Gd2Ni2O5 (P21/m) | ML-r²SCAN+U | phonon free energy at 50 K: 58 meV/atom
Mn2Na2O7Si2 (Ama2) | ML-r2SCAN | phonon free energy at 50 K: 75 meV/atom
Al2MgO6Si (R-3) | ML-r²SCAN+U | phonon free energy at 50 K: 93 meV/atom
Bi2CoHf2Pd (I-42d) | ML-r2SCAN | phonon free energy at 50 K: 23 meV/atom
FeO16TaTi6 (Amm2) | ML-r²SCAN+U | phonon free energy at 50 K: 71 meV/atom
GaSiF6 (P-1) | ML-r²SCAN+U | phonon free energy at 50 K: 67 meV/atom
AuCa8Rh2 (Cm) | ML-r2SCAN | phonon free energy at 50 K: 22 meV/atom
K2CaEuSb2 (P-4m2) | ML-r2SCAN | phonon free energy at 50 K: 17 meV/atom
B3GaO7Sr (P422) | ML-r2SCAN | phonon free energy at 50 K: 106 meV/atom
Na2ZrGe2O7 (P3) | ML-r2SCAN | phonon free energy at 50 K: 66 meV/atom
BeMgP4Sn2 (P-43n) | ML-r²SCAN+rVV10 | phonon free energy at 50 K: 49 meV/atom
In7IrO8V (P-1) | ML-r2SCAN | phonon free energy at 50 K: 50 meV/atom
Na3Cr(PO4)2 (C2/m) | ML-r²SCAN+U | phonon free energy at 50 K: 83 meV/atom
Co5IrO8 (R-3m) | ML-r²SCAN+U | phonon free energy at 50 K: 76 meV/atom
CuFePt3V5 (Pm) | ML-r2SCAN | phonon free energy at 50 K: 34 meV/atom
BaNiO8Se2 (R-3) | ML-r²SCAN+U | phonon free energy at 50 K: 71 meV/atom